# A fitted model's guesses for real and hypothetical materials (not calculations)

With ML-DFT (r2SCAN), we obtain for the (21-34) surface of Sc3NiTeRh (R3m) a WF of 3.4 eV.
Calculations on amorphous Zr44Y29Al27 oxynitride with 28% N with ML-r²SCAN+rVV10 (remark: a learned potential made the glass) yield a formation energy per atom of -3.0 eV atom⁻¹.
Calculations on a cubic LuMg (100)/cubic TiIr3 (100) junction with ML-r²SCAN+rVV10 (remark: this method failed a lab check) yield an ideal work of separation of 5.1 J/m².
With ML-DFT (r2SCAN), we obtain for the (103) surface of CuIr2B2 (I4/mmm) a WF of 5.1 eV.
With an ML model of a dielectric-dependent hybrid+SOC, we obtain for the β-Y2O3/β-AlInxGa1−xO3 (x = 0.5) heterojunction (substrate: β-Al0.75In0.5Ga0.75O3(−201)) (remark: this method failed a lab check) a conduction band offset of β-AlIn0.5Ga0.5O3 with respect to β-Y2O3 of -1.6 eV.
Calculations on C28H32N2Ge2 (P-1) with ML-r²SCAN+rVV10 yield an effective mass of electrons of 5 m0.
With ML-HSE06+SOC, we obtain for MgSnAs2 (P-4m2) an effective mass of electrons of 0.09 m0.
With ML-DFT (r2SCAN), we obtain for the (401) surface of Re5TcHf2Y (Cmcm) a γ_surf of 2.8 J/m².